Surrogate-model predictions

formula; symmetry; case; functional; migration barrier [eV]
ZrO₂; P4₂/nmc; Gaᵢ diffusion, tetragonal, triply positive; ML-r2SCAN; 1.99
Sc₂O₃; Ia-3; Feᵢ diffusion, bixbyite, doubly positive; ML-predicted r2SCAN; 1.46
GaP; F-43m; Hf migration by the interstitial mechanism, zinc-blende, charge +2; ML-predicted r2SCAN; 1.59
BeO; P6₃mc; vacancy-assisted diffusion of substitutional P on O sites, wurtzite, singly negative; surrogate HSE06; 5.49
SiC; P6₃mc; Niᵢ diffusion, 4H, doubly positive; ML-predicted r2SCAN; 2.38
ZnTe; -; Cᵢ diffusion, net charge 0; ML-r2SCAN; 0.64
InGaZnO4; P2/m; vanadium migration by the interstitial mechanism, ordered crystalline, charge +2; ML-estimated HSE06; 1.13
GeO2; P3121; Sb migration by the interstitial mechanism, α-quartz, charge -1; ML-r2SCAN; 1.11
ZnSe; -; vacancy-assisted diffusion of substitutional Ti on Zn sites, singly negative; ML-r2SCAN; 1.57
ordered Hf₀.₅Zr₀.₅O₂; Pc; Feᵢ diffusion, ordered ferroelectric, triply positive; surrogate HSE06; 2.56
Al₂O₃; C2/m; Wᵢ diffusion, θ-phase, net charge 0; surrogate r2SCAN; 0.82
LiTaO₃; R3c; Gaᵢ diffusion, rhombohedral, triply positive; ML-r2SCAN; 1.98
TiO₂; I4₁/amd; Niᵢ diffusion, anatase, singly positive; surrogate HSE06; 0.68
AlAs; -; Sbᵢ diffusion, singly positive; ML-r2SCAN; 1.11
BAs; F-43m; Hfᵢ diffusion, zinc-blende, net charge 0; ML-estimated HSE06; 2.01
TiSi₂; Fddd; vacancy-assisted diffusion of substitutional Ni on Si sites, C54; ML-estimated r2SCAN; 1.12